Approximate values from a learned model (not calculations)

Calculations on amorphous 48.6Bi2O3-31.5La2O3-19.8HfO2 (mol%) with ML-r2SCAN+rVV10 (remark: a learned potential made the glass) yield a Young's modulus of 55 GPa.
Calculations on melt-quenched amorphous Si0.75Y0.12Al0.08Ba0.05O0.79N0.7 with ML-r2SCAN+rVV10 (remark: a learned potential made the glass) yield a Young's modulus of 134 GPa.
With ML-r2SCAN+rVV10, we obtain for amorphous Si15S45Te14Se26 (remark: a learned potential made the glass) a Young's modulus of 12.9 GPa.
With ML-r2SCAN+rVV10, we obtain for amorphous Bi7Sb23Te25S45 (remark: a learned potential made the glass) a Young's modulus of 20.8 GPa.
Calculations on amorphous Sr32As32Te27Se9 with ML-r2SCAN+rVV10 (remark: a learned potential made the glass) yield a Young's modulus of 28.6 GPa.
Calculations on amorphous Ba35Mg23Te42 with ML-r2SCAN+rVV10 (remark: a learned potential made the glass) yield a Young's modulus of 29.6 GPa.
Calculations on amorphous In52Sn23Zn16W9 oxide with ML-r2SCAN+rVV10 (remark: a learned potential made the glass) yield a Young's modulus of 104 GPa.
With ML-r2SCAN+rVV10, we obtain for amorphous Hf55Al39Nb6 oxide (remark: a learned potential made the glass) a Young's modulus of 150 GPa.